Machine-learning estimates, not calculations

compound  symmetry  case  theory  result
MgO  -  Cl_O with a neighbouring V_O with charge +3, rock-salt  ML-predicted HSE06  energy barrier for diffusion (excluding formation) 2.18 eV
YF3  -  +2 state of Ta atom at an interstitial site, orthorhombic  estimated r2SCAN  energy barrier for diffusion (excluding formation) 1.7 eV
HfO2  P21/c  Be hopping via vacancies, monoclinic, on Hf's site, paired with a vacancy of Hf, charge -6  estimated r2SCAN  rate-limiting migration barrier 1.82 eV
SiO2  P3221  vacancy-mediated P diffusion, α-quartz, on O's site, paired with a vacancy of O, charge 0  ML-HSE06  migration enthalpy 4.28 eV
CaF2  -  N_F-V_F pair with charge -1, fluorite-type  ML-predicted r2SCAN  energy barrier for diffusion (excluding formation) 1.46 eV
SiGe  -  interstitial Lu atoms in the +3 charge state, ordered zinc-blende  ML-estimated HSE06  migration enthalpy 1.75 eV
NiSi2  Fm-3m  B(Ni) diffusing via V(Ni), fluorite-type  ML-predicted r2SCAN  migration energy 2.89 eV
zinc-blende GaP  -  interstitial Ni, q = +2  estimated HSE06  rate-limiting migration barrier 0.81 eV